Rough figures, taken from calculations and perturbed at random

diamond cubic Si, nearest-neighbour pair of a single Zn atom replacing Si and the B-on-Si substitution | approximate HSE06 | energy released by the reaction B_Si(-1) + Zn_Si(0) → B_Si–Zn_Si(-1): 0.57 eV
monoclinic HfO2, extra F atom between lattice sites next to Nb occupying one Hf site | approximate HSE06 (remark: Nb_Hf–F_i can rearrange into a lower defect) | transition level above valence band (-1/-2): 4.45 eV